According to ML-r2SCAN+rVV10, Bi2AlSe4 in C2/m has a stiffness coefficient c<sub>11</sub> of 53 GPa.
According to ML-r²SCAN, YMg<sub>2</sub>Rh<sub>3</sub> in P-3m1, No. 164 has a stiffness coefficient c<sub>11</sub> of 200 GPa.
At the ML-r2SCAN+rVV10 level, B<sub>8</sub>H<sub>16</sub>Br<sub>4</sub>O<sub>4</sub>Ni in Cmcm, No. 63 shows a stiffness coefficient c<sub>11</sub> of 35 GPa.
At the ML-r²SCAN level, GeRu<sub>6</sub>Ga<sub>5</sub> in Immm, No. 71 shows a stiffness coefficient c<sub>11</sub> of 362 GPa.
According to ML-r²SCAN, Y<sub>3</sub>Sn<sub>4</sub>Ge<sub>2</sub>Ir<sub>3</sub>Pd<sub>3</sub> in P4/mmm, No. 123 has a stiffness coefficient c<sub>11</sub> of 194 GPa.
At the ML-r²SCAN level, HoZn<sub>2</sub>InGa in P4/nmm, No. 129 shows a stiffness coefficient c<sub>11</sub> of 139 GPa.
According to ML-r²SCAN, TbZr<sub>3</sub>Al<sub>2</sub>Si<sub>2</sub>Ge in P-1, No. 2 has a stiffness coefficient c<sub>11</sub> of 218 GPa.
According to ML-r²SCAN, Ni2Se in Pnma has a stiffness coefficient c<sub>11</sub> of 166 GPa.
At the ML-r²SCAN level, ZrVGa6Cu2Au2 in F-43m shows a stiffness coefficient c<sub>11</sub> of 168 GPa.
At the ML-r²SCAN level, Ta<sub>4</sub>GaC<sub>4</sub> in I4/m, No. 87 shows a stiffness coefficient c<sub>11</sub> of 449 GPa.
According to ML-r²SCAN, Ta<sub>2</sub>F<sub>3</sub> in Imm2, No. 44 has a stiffness coefficient c<sub>11</sub> of 178 GPa.
At the ML-r2SCAN+rVV10 level, C<sub>4</sub>H<sub>8</sub>Br<sub>2</sub>O<sub>6</sub>Pb<sub>2</sub>S<sub>2</sub> in C2/c, No. 15 shows a stiffness coefficient c<sub>11</sub> of 43 GPa.
At the ML-r²SCAN level, ZnCu<sub>4</sub>PdPt<sub>3</sub> in I-4m2, No. 119 shows a stiffness coefficient c<sub>11</sub> of 264 GPa.
According to ML-r²SCAN, Pt<sub>3</sub>Al<sub>5</sub> in P-4m2, No. 115 has a stiffness coefficient c<sub>11</sub> of 224 GPa.
According to ML-r²SCAN, InPdNi<sub>2</sub> in P4/mmm, No. 123 has a stiffness coefficient c<sub>11</sub> of 212 GPa.
At the ML-r²SCAN level, Ca<sub>5</sub>TiGe<sub>4</sub>(BO<sub>3</sub>)<sub>10</sub> in P-1, No. 2 shows a stiffness coefficient c<sub>11</sub> of 262 GPa.